Estimates, from a fitted model

# ML-estimated elastic stiffness constant C11 [gigapascals]; ML-estimated mean atomic volume [Å³]; ML-estimated thermal conductivity [W/(m K)]; ML-estimated bulk modulus [gigapascals]
Nb<sub>2</sub>N<sub>0.77</sub>O<sub>0.23</sub>: 400 13.55 19 252
PrFe: 69 22.8 6.0 53
Ta0.5W0.5: 370 16.76 90 252
Yb<sub>3</sub>Na<sub>2</sub>Ru: 41 33.0 16 20.9
lithium scandium tetrafluoride: 130 11.19 5.3 75
LuCo<sub>2</sub>B<sub>2</sub>C: 320 10.46 24 211
YFePO: 230 14.78 5.2 115
Cd2Si: 110 21.9 7.4 63
Zr<sub>3</sub>Al<sub>2</sub>FeC: 260 16.23 3.8 147
germanium carbide: 400 11.92 536 198
BVO4: 120 11.98 11 34.4
indium monoxide: 110 17.51 21 93
Ce0.39La0.61 (space group Fm-3m): 33 36.6 8 23.3
rhombohedral Pt<sub>2</sub>CO<sub>4</sub> (space group No. 148): 150 12.47 7.5 96
SrLiF3 (space group Pm-3m): 130 11.65 3.6 79
CsMgF3: 80 16.58 2.3 44.4
Lu<sub>0.3</sub>Nb<sub>0.7</sub>: 150 20.8 16 112
YbV0.03P0.97O4: 280 11.60 5.0 145
H3Si (space group Pm-3n): 11 13.90 7.5 4.67
BaPr2S4: 90 25.9 1.2 62
F<sub>2</sub>: 6.3 15.15 2.3 4.01
Cs2KDyAgCl7: 39 31.2 0.38 21.6
rubidium tetrabromopalladate: 24 37.0 1.0 12.1
Al<sub>0.8</sub>Co<sub>6.32</sub>Pd<sub>0.792</sub>Ni<sub>0.088</sub>: 230 11.91 48 173
Sb<sub>1.6</sub>As<sub>2.4</sub>: 120 24.9 8 46.0
LaCu<sub>1.2</sub>K<sub>0.05</sub>As<sub>2</sub>: 150 20.8 8 85
RbYF<sub>4</sub>: 90 16.74 2.5 48.5
Eu<sub>0.95</sub>Ba<sub>0.05</sub>O: 180 17.35 2.2 106
Sr<sub>0.25</sub>Ba<sub>0.75</sub>: 16 60.8 10 9.9
FeCu3: 160 11.95 77 136
Ba3Cd2In4Te11: 49 35.8 0.48 25.0
Hf<sub>0.71</sub>Y<sub>0.29</sub>O<sub>1.909</sub>: 330 12.12 2.9 174